Estimates, from a fitted model

# ML-estimated average volume per atom [Å³ per atom]; ML-estimated thermal conductivity λ [W m⁻¹ K⁻¹]
SnZr is 22, 13.5
Nb0.92Ta0.08AlO4 is 11.7, 1.94
MgRb₂Se₄Sn is 31, 0.83
tetragonal Ge₂La₂Sn [P4/mbm] is 26, 7.3
O6H2IBr3 [P21/c] is 16.9, 1.08
CdCo2Rh2 is 14.0, 37.4
Er₃F₂Ge₂KO₈ is 13.8, 2.22
Bi₂S₆Sn₃ is 25, 0.82
FNa₂ is 18.3, 62
C₂FK₂LuO₆ is 14.1, 1.41
Ga₈LiNi₄ is 14.1, 37.4
Ge₂PdY₂ is 21, 12.3
Na₂O₆SeSn is 12.0, 2.86
Zn₀.₇₅Sr₀.₂₅O is 13.0, 3.53
B₄Ge₅N₈O₈S₁₆ is 19.4, 3.32
AsF₈IO is 15.1, 0.78